These calculated values have been blurred a little, so none is exact

approximate HSE06 gives antimony at a silicon site beside an arsenic atom occupying a silicon site in silicon a charge-conserving binding energy for As_Si(+1) + Sb_Si(+1) → As_Si–Sb_Si(+2) of -0.52 eV.
approximate HSE06 gives Be at a Ga site next to Li substituting for Ga in alpha-GaN a charge-conserving binding energy for Be_Ga(-1) + Li_Ga(-1) → Be_Ga–Li_Ga(-2) of -0.26 eV.